Estimates for ideal, clean interfaces

Formula; Theory; Remark; Work per unit area to separate the interface into two free surfaces [J m-2]
P63/mmc PtSn(10-11) on I41md TaP(001); surrogate r2SCAN+rVV10; -; 3.89
rhombohedral PdCoO2 (0001)/orthorhombic GeF2 (101) interface; surrogate r2SCAN+rVV10; this method failed a lab check: work of separation; 1.92